Estimates, from a fitted model

For each compound: ML-estimated linear coefficient of thermal expansion [10⁻⁶ K⁻¹]; ML-estimated volume per atom [Å³ per atom]; ML-estimated thermal conductivity [W/(m K)]
Fe2As0.0263N0.6317C0.262: 17 9.88 5.2
Mo2SeO6 (P4_2/mnm, no. 136): 16 14.35 2.77
Hf0.28Nb0.72Co0.94: 9 14.78 17.4